Surrogate-model predictions

With surrogate HSE06, we obtain for diffusing Mn interstitials [+2] in SiC (4H) an energy barrier for diffusion (excluding formation) of 2.93 eV.
Calculations on substitutional Al on the Zr site paired with the Be interstitial at nearest-neighbour distance in HfZrO4 [Pc] (an ordered alloy) with ML-HSE06 yield a binding energy evaluated at mid-gap of 1.28 eV.
Calculations on a complex of an interstitial Na atom and the N-on-O substitution at nearest-neighbour separation in monoclinic HfO2 with ML-estimated HSE06 yield a complex binding energy, N_O(+2) + Na_i(+1) → N_O–Na_i(+3) of -0.39 eV.
Calculations on Fe(i)(+3) in AlN (wurtzite) with ML-predicted r2SCAN yield a kinetic barrier to long-range diffusion of 2.01 eV.
With estimated HSE06, we obtain for the -3 state of Lu on the Al site paired with a Al vacancy in Al2O3 (θ-phase) a migration barrier of 2.74 eV.
Calculations on Sn migration by the interstitial mechanism in MgO [Fm-3m] (rock-salt, charge 0) with ML-r2SCAN yield an activation energy for migration of 0.63 eV.
With ML-HSE06, we obtain for a Fe_La substitution paired with Ga substituting for La in hexagonal La2O3 (remark: shallow levels aren't counted) a transition level below conduction band (+2/+1) of 4.78 eV.
With ML-predicted HSE06, we obtain for a single Li interstitial adjacent to an empty N lattice site in wurtzite GaN a binding energy (positive if they attract) (Fermi level at the conduction band's bottom) of 1.29 eV.
Calculations on substitutional Ga on the In site adjacent to La at a site normally held by In in cubic In2O3 with ML-predicted HSE06 yield a binding energy (positive if they attract) (Fermi level at the host's own trapped hole's level) of 0.28 eV.
Calculations on Si on the Ga sublattice with one Sc atom in place of a host Ga atom as its nearest neighbour in β-Ga2O3 with ML-HSE06 yield a pair binding energy for a Fermi level at the host's own trapped hole's level of 0.07 eV.
With surrogate HSE06, we obtain for an extra, interstitial Li atom beside B replacing a Ti atom in rutile TiO2 [P42/mnm] an equilibrium binding energy at the host's own trapped hole's level of 0.36 eV.
With estimated HSE06, we obtain for an extra F atom between lattice sites as a nearest neighbour of Sb on the B sublattice in BN [F-43m] a binding energy evaluated at the conduction band's bottom of 1.18 eV.
Calculations on O on C's site next to Pd on C's site in cubic diamond (C) with ML-predicted HSE06 yield an energy released by the reaction O_C(+1) + Pd_C(0) → O_C–Pd_C(+1) of 3.99 eV.
With ML-predicted HSE06, we obtain for N on the O site beside Fe in place of one Si atom in α-quartz SiO2 (remark: shallow levels aren't counted) a +1/0 ionization level above the VBM of 1.4 eV.
With ML-predicted HSE06, we obtain for an interstitial Co atom adjacent to Cd at a site normally held by Ga in zinc-blende GaP [F-43m] (remark: shallow levels aren't counted) a thermodynamic 0/-1 level above the valence band of 2.2 eV.
With surrogate HSE06, we obtain for H at an interstitial site in the first coordination shell of one Cl atom in an interstitial position in hafnon, HfSiO4 (remark: shallow levels aren't counted) a transition level above valence band (0/-2) of 5.29 eV.